Estimated by a model fitted to DFT

With surrogate r2SCAN+rVV10, we obtain for the hexagonal ThNi2(10-10)/hexagonal WC(10-10) interface a work of interfacial separation of 4.52 J/m².
Calculations on the tetragonal Mo2N(100)/hexagonal Co(0001) interface with surrogate r2SCAN+rVV10 yield a work of interfacial separation of 3.82 J/m².
Calculations on the hexagonal Pd2Si(10-10)/orthorhombic Ti2Se(110) interface with surrogate r2SCAN+rVV10 yield a work of interfacial separation of 3.42 J/m².
With surrogate r2SCAN+rVV10, we obtain for the orthorhombic AlInN2(010) [wurtzite (10-10)]/orthorhombic AgCd2GaS4(110) interface a work of interfacial separation of 1.14 J/m².
With surrogate r2SCAN+rVV10, we obtain for the tetragonal NbP(103)/hexagonal LaCu2(0001) interface a work of interfacial separation of 2.64 J/m².
Calculations on the tetragonal Ti5Te4(100)/cubic CoSi2(111) interface with surrogate r2SCAN+rVV10 yield a work of interfacial separation of 0.87 J/m².
Calculations on the tetragonal NbGa3(001)/rhombohedral Y2C(10-14) interface with surrogate r2SCAN+rVV10 yield a work of interfacial separation of 2.3 J/m².
With surrogate r2SCAN+rVV10, we obtain for the cubic HoAuSn(110)/hexagonal BN(0001) interface a work of interfacial separation of 0.35 J/m².
With surrogate r2SCAN+rVV10, we obtain for the tetragonal Ti5Te4(110)/orthorhombic NbB(001) interface a work of interfacial separation of 1.74 J/m².
With surrogate r2SCAN+rVV10, we obtain for an Al3Sc(111) coating on PbF2(110) (remark: this method failed a lab check: a work of adhesion's change between two substrates) a work of separation (WoS) of 0.92 J/m².
With surrogate r2SCAN+rVV10, we obtain for a Ru(0001) coating on YAlO3(001) (remark: this method failed a lab check: a work of adhesion's change between two substrates) a work of separation (WoS) of 1.78 J/m².
With surrogate r2SCAN+rVV10, we obtain for the cubic VRh3(100)/cubic CoCr2O4(100) interface (remark: this method failed a lab check: work of separation) a work of interfacial separation of 3.49 J/m².
Calculations on the tetragonal Zr5Te4(110)/orthorhombic Ir2Si(100) interface with surrogate r2SCAN+rVV10 yield a work of interfacial separation of 2.77 J/m².
Calculations on Cu3Au(111) on Mo2N(101) (anti-anatase structure) with surrogate r2SCAN+rVV10 (remark: this method has passed no lab check, and failed one on pairs that react) yield a work of separation (WoS) of 2.75 J/m².
Calculations on the orthorhombic YSi(010)/cubic RuSi(110) interface with surrogate r2SCAN+rVV10 (remark: this method failed a lab check: work of separation) yield a work of interfacial separation of 2.77 J/m².
With surrogate r2SCAN+rVV10, we obtain for the orthorhombic V2B3(010)/cubic NaI(100) interface (remark: this method failed a lab check: work of separation) a work of interfacial separation of 0.64 J/m².